# Machine-learning estimates for possibly hypothetical materials (not first-principles results)

[an ML model of the study of adsorption in HSE06+D4 (starting from r2SCAN's structures)] cubic CuMn (110) surface (space group Pm-3m): H adsorption energy (HSE06+D4) = -0.5 eV
[ML-RPBE] cubic Cd3Ti3N (111) surface (space group Fd-3m): OH adsorption energy (RPBE) = -1.9 eV
[ML-r2SCAN] orthorhombic CuCoCe2Ge4 (001) surface (space group Amm2): r2SCAN-calculated sulfur adsorption energy ΔE_S = -2.2 eV
[ML-r2SCAN] tetragonal FeMn2Cr (110) surface (space group P4/mmm): r2SCAN E_ad(CO) = -2.1 eV
[an ML model of the study of adsorption in HSE06+D4 (starting from r2SCAN's structures)] monoclinic FeCuAsO6 (111) surface (space group C2/c): HSE06-D4 adsorption energy of OH = 1.2 eV
[an ML model of the study of adsorption in HSE06 (starting from r2SCAN's structures)] cubic VRb3O4 (110) surface (space group P2_13): DFT-HSE06 adsorption energy of atomic chlorine = 0.0 eV
[ML-RPBE] rhombohedral Be17Hf2 (10-11) surface (space group R-3m): CO adsorption energy (RPBE) = -1.9 eV
[ML-RPBE] Zr8Sn2AsP2 (space group R-3m), (21-31) surface: DFT (RPBE) adsorption energy for H* = -1.2 eV
[an ML model of the study of adsorption in HSE06+D4 (starting from r2SCAN's structures)] YNi2Zn (space group Pmma), (001) surface: S adsorption energy (HSE06+D4) = -2.9 eV
[an ML model of the study of adsorption in HSE06+D4 (starting from r2SCAN+rVV10's structures)] triclinic Pb4Cs4Se3S3 (01-1) surface (space group P-1): H adsorption energy (HSE06+D4) = 0.7 eV
[ML-r2SCAN] orthorhombic Mg3Pd4La2 (041) surface (space group Cmce): r2SCAN-calculated oxygen adsorption energy ΔE_O = -2.5 eV
[an ML model of the study of adsorption in HSE06+D4 (starting from r2SCAN+rVV10's structures)] ZnBe2Se3 (space group C2), (001) surface: S adsorption energy (HSE06+D4) = 0.6 eV
[ML-r2SCAN] hexagonal Sn3In2Ni (0001) surface (space group P6_3/mmc): r2SCAN-calculated hydrogen adsorption energy ΔE_H = 0.3 eV
[ML-RPBE] hexagonal HfPo2 (10-12) surface (space group P6_3mc): DFT (RPBE) adsorption energy for H* = 0.3 eV
[an ML model of the study of adsorption in HSE06+D4 (starting from r2SCAN's structures)] U3N5 (space group Cmcm), (110) surface: O adsorption energy (HSE06+D4) = -0.2 eV
[ML-RPBE] Hf6MoIr2 (space group P2/c), (100) surface: OH adsorption energy (RPBE) = -2.1 eV
[ML-r2SCAN] orthorhombic Ga4GdCa (011) surface (space group Imm2): r2SCAN-calculated hydrogen adsorption energy ΔE_H = -0.4 eV
[ML-RPBE] tetragonal Pt3CrZr4N3 (101) surface (space group P4/mmm): DFT (RPBE) adsorption energy for H* = -0.6 eV
[an ML model of the study of adsorption in HSE06 (starting from r2SCAN's structures)] orthorhombic AuYLaSi3 (010) surface (space group Fmmm): DFT-HSE06 adsorption energy of atomic oxygen = -2.0 eV
[ML-r2SCAN] monoclinic Zr8C5O4 (12-1) surface (space group P2_1/m): r2SCAN-calculated hydrogen adsorption energy ΔE_H = -0.2 eV
[ML-RPBE] tetragonal TlPt5Si (112) surface (space group P4/mmm): OH adsorption energy (RPBE) = 0.2 eV
[ML-r2SCAN] cubic CdNi6Hf12 (110) surface (space group Im-3): r2SCAN E_ad(NH3) = -1.3 eV
[ML-RPBE] Yb2AlGe3 (space group Pnma), (100) surface: CO adsorption energy (RPBE) = -0.7 eV
[an ML model of the study of adsorption in HSE06 (starting from r2SCAN's structures)] tetragonal AlZnPd2 (112) surface (space group I4/mmm): DFT-HSE06 adsorption energy of atomic hydrogen = -0.3 eV
[ML-BEEF-vdW, on RPBE's structures] monoclinic La6P2Se3S (001) surface (space group C2/m): O adsorption energy (BEEF-vdW) = -2.2 eV
[ML-RPBE] tetragonal Ni2ScGe2 (001) surface (space group I4/mmm): DFT (RPBE) adsorption energy for C* = 2.6 eV
[ML-RPBE] orthorhombic BiZn2Ho2 (151) surface (space group Cmmm): DFT (RPBE) adsorption energy for N* = -1.3 eV
[ML-r2SCAN] hexagonal Al9RhSr (20-21) surface (space group P6_3/mmc): r2SCAN-calculated fluorine adsorption energy ΔE_F = -2.3 eV
[ML-r2SCAN] hexagonal Fe6TiSi6 (0001) surface (space group P6/mmm): r2SCAN-calculated chlorine adsorption energy ΔE_Cl = -1.2 eV
[ML-RPBE] tetragonal CdRh2Lu3 (102) surface (space group P4/mmm): DFT (RPBE) adsorption energy for H* = -0.6 eV
[ML-r2SCAN] LiScFeSn (space group F-43m), (110) surface: r2SCAN-calculated hydrogen adsorption energy ΔE_H = -1.0 eV
[ML-BEEF-vdW, on RPBE's structures] tetragonal AlZrSc (001) surface (space group P4/nmm): adsorption energy ΔE_ads of OOH calculated with the BEEF-vdW functional = 1.9 eV